# Learned estimates of DFT results

crystal	symmetry	case	functional	adsorption energy of atomic nitrogen at the GGA-RPBE level [eV]
TaRh2	Pnma	(001) surface	ML-RPBE	-0.69